Approximate values: calculated results with some random noise added.

Approximate HSE06 + SOC predicts the E_seg (bulk → site) for S_Si at the a-Ti0.50(Si,Ge)0.50/Si0.5Ge0.5 contact (sample 11, plane 1, site 1, neighbours: 2 Ge, 2 Si) to be -1.68 eV.
According to approximate DFT-r2SCAN, the Em (3D) for the titanium–vacancy pair moving on the gold sublattice in Au (Fm-3m, No. 225, fcc) equals about 0.8 eV.
The entry for the Si0.75Ge0.25-on-Si(110) heterojunction (remark: the alloy is an ordered stand-in) records the approximate DFT-HSE06 conduction band offset Ec(Si0.75Ge0.25) − Ec(Si) as -0.12 eV.
Note that the approximate DFT-HSE06 complex binding energy (> 0 is attractive) for Cu_Zn^0 + Si_Zn^2+ + e⁻ -> (Cu_Zn-Si_Zn)^1+ for the silicon-copper pair (Si_Zn–Cu_Zn) in wurtzite ZnO (P6_3mc, No. 186) is about 1.0 eV.
Turning to a MoSTe/W0.75Mo0.25S2 heterobilayer, the approximate r²SCAN+rVV10 with HSE06 band edges conduction band offset Ec(MoSTe) − Ec(Mo0.25W0.75S2) amounts to 0.75 eV.
Note that the approximate r²SCAN+rVV10 with HSE06 band edges conduction band offset Ec(Sb2Se3) − Ec(AlInN2) for Pnma Sb2Se3(100) on Pmc21 AlInN2(100) [wurtzite (11-20)] is about 0.49 eV.
The free energy of grain boundary segregation that approximate DFT-r2SCAN assigns to Hf in Cu at 600 K is about -0.9 eV.
Within approximate DFT-HSE06, the valence band offset Ev(Si0.5Ge0.5) − Ev(Si) for the Si0.5Ge0.5-on-Si(001) heterojunction (remark: the alloy is an ordered stand-in) comes to 0.5 eV.
Q: What is the approximate DFT-HSE06 complex binding energy (> 0 is attractive) for neutral defects for F on O's site next to F on O's site in bixbyite In2O3 (Ia-3)? A: about 0.15 eV.
Method: approximate DFT-r2SCAN; property: E_seg at the most stable site; structure: the Ti(W) alloy at 650 K; value: about -0.6 eV.
The approximate DFT-r2SCAN prediction for the segregation energy from bulk GaAs of the Bi-on-As substitutional defect at the interface of In0.25Ga0.75As on (001)-oriented GaAs (areal density 0.78 × 10¹⁴ cm⁻²) is -0.02 eV.
Method: approximate DFT-HSE06; property: complex binding energy (> 0 is attractive) for neutral defects; structure: a vacancy of Si next to interstitial H in diamond cubic Si (Fd-3m); value: about 2.61 eV.
Q: What is the approximate DFT-r2SCAN E_seg at the most stable site for the Mo(F) alloy at 600 K? A: about -3.44 eV.
